{"formula": "interface between PdBi2 and 4H-SiC(0001)", "xc": "ML-r2SCAN", "interfacial energy per unit area (γ_int) [J/m2]": 1.45}
{"formula": "interface between Ti4P3 and Cd2SeTe(001)", "xc": "ML-r2SCAN", "interfacial energy per unit area (γ_int) [J/m2]": 0.48}
{"formula": "interface between ZrOs2 and 3C-SiC(100)", "xc": "ML-r2SCAN", "interfacial energy per unit area (γ_int) [J/m2]": 1.63}
{"formula": "interface between ZrIr2 and Si(110), with segregated Ga", "xc": "ML-r2SCAN", "interfacial energy per unit area (γ_int) [J/m2]": 0.00}
{"formula": "interface between HfGa3 and AlGaAs2(110)", "xc": "ML-r2SCAN", "interfacial energy per unit area (γ_int) [J/m2]": 1.01}
{"formula": "interface between LaGe and ZnO(0001)", "xc": "ML-r2SCAN", "interfacial energy per unit area (γ_int) [J/m2]": -4.03}
{"formula": "interface between MoNi4 and InGaP2(110)", "xc": "ML-r2SCAN", "interfacial energy per unit area (γ_int) [J/m2]": 0.19}
{"formula": "interface between Cd and GaSb(100)", "xc": "ML-r2SCAN", "interfacial energy per unit area (γ_int) [J/m2]": 0.43}
{"formula": "V3Sb on AlGaN2(000-1)", "xc": "ML-r2SCAN", "interfacial energy per unit area (γ_int) [J/m2]": 0.86}
{"formula": "interface between Ni3B and Ga2AsSb(001)", "xc": "ML-r2SCAN", "interfacial energy per unit area (γ_int) [J/m2]": 0.91}
{"formula": "Ta5B6 on GaN(10-10)", "xc": "ML-r2SCAN", "interfacial energy per unit area (γ_int) [J/m2]": 2.15}
{"formula": "interface between NbPtSi and Cd2SeTe(001)", "xc": "ML-r2SCAN", "interfacial energy per unit area (γ_int) [J/m2]": 1.20}
{"formula": "interface between Hf4CuSi4 and Cd2SeTe(001)", "xc": "ML-r2SCAN", "interfacial energy per unit area (γ_int) [J/m2]": 0.35}
{"formula": "interface between V3Sb and Si(100), with segregated S", "xc": "ML-r2SCAN", "interfacial energy per unit area (γ_int) [J/m2]": 0.71}
{"formula": "interface between Nb5Si3 and Ge(110)", "xc": "ML-r2SCAN", "interfacial energy per unit area (γ_int) [J/m2]": 1.19}
{"formula": "GdSi on AlGaN2(10-10)", "xc": "ML-r2SCAN", "interfacial energy per unit area (γ_int) [J/m2]": 0.83}
{"formula": "interface between ZrCr2 and 3C-SiC(110)", "xc": "ML-r2SCAN", "interfacial energy per unit area (γ_int) [J/m2]": 1.53}
{"formula": "interface between YB12 and Ga2AsSb(110)", "xc": "ML-r2SCAN", "interfacial energy per unit area (γ_int) [J/m2]": 1.52}
{"formula": "interface between Ta2Co and In2AsP(001)", "xc": "ML-r2SCAN", "interfacial energy per unit area (γ_int) [J/m2]": 0.38}
{"formula": "interface between ScSb and Si(110), with segregated Sc", "xc": "ML-r2SCAN", "interfacial energy per unit area (γ_int) [J/m2]": 0.45}
{"formula": "interface between GdSi2 and AlN(0001)", "xc": "ML-r2SCAN", "interfacial energy per unit area (γ_int) [J/m2]": 1.22}
{"formula": "interface between ZrN and AlP(110)", "xc": "ML-r2SCAN", "interfacial energy per unit area (γ_int) [J/m2]": 1.66}
{"formula": "interface between GdB6 and c-BN(001)", "xc": "ML-r2SCAN", "interfacial energy per unit area (γ_int) [J/m2]": 3.76}
{"formula": "interface between NbSi2 and β-Ga2O3(100)", "xc": "ML-r2SCAN", "interfacial energy per unit area (γ_int) [J/m2]": 1.02}